These calculated values have been blurred a little, so none is exact.

Note on Br migration by the interstitial mechanism in Al2O3 (R-3c, corundum, charge +1): migration barrier for 3D diffusion with approximate r²SCAN is about 1.64 eV.
For Fe hopping between interstitial positions in rock-salt magnesium oxide (charge state +2, unpaired electrons: 4), we find the approximate HSE migration barrier for 3D diffusion to be 0.35 eV.
In approximate HSE, the migration barrier for 3D diffusion associated with O hopping between interstitial positions in zinc-blende ZnTe (charge state 0) is about 0.60 eV.
For Br hopping between interstitial positions in hexagonal lanthanum oxide (charge state -1), the approximate HSE Em in the (0 0 1) plane is about 0.7 eV.
The approximate HSE Em along [0 1 0] for As hopping between interstitial positions in rutile germanium dioxide (charge state +3) is 1.55 eV.
Our approximate r²SCAN estimate of the migration barrier for 3D diffusion for vanadium migration by the interstitial mechanism in CdTe (F-43m, zinc-blende, charge +2, unpaired electrons: 3) (remark: The search reached its limit of time before it had tried every likely hop, so a lower path is likelier than usual; By the program's test, r2SCAN's top is a crossing of two electronic states, and not a smooth saddle) is about 0.7 eV.
According to approximate r²SCAN, the migration barrier for 3D diffusion for Vac_{Ta}-mediated Pd_{Ta} diffusion in rock-salt tantalum carbide (remark: The lowest form has the vacancy as far from the guest as the definition allows, so they may repel, and be kept together only by the definition) equals 4.07 eV.
The migration barrier for 3D diffusion that approximate r²SCAN assigns to Ca hopping between interstitial positions in rock-salt magnesium oxide (charge state +2) (remark: r2SCAN's barrier changed by -0.37 eV from the smaller supercell to the larger, so it may not be converged in the cell's size; In r2SCAN a form with the displaced host atom further from the guest, or the host further rearranged, lies up to 0.2 eV below the lowest compact form) is 2.09 eV.
